* Ca2Ge(100) contacted by RuAl(110): ML-r²SCAN+rVV10 with HSE06 band edges (remark: this method failed a lab check) electron barrier 0.3 eV
* Mn3Ba16Ge2B12O43 (space group P-42_1m): ML-r²SCAN+U mean linear thermal expansion at 300 K 10 ppm/K
* NaSr2Ag4 (space group P-1): ML-r²SCAN, from the Fermi surface mean plasma frequency 3.7 eV
* Co30Fe50Hf20 metallic glass: ML-r²SCAN (remark: a learned potential made the glass) density 10.1 g/cm³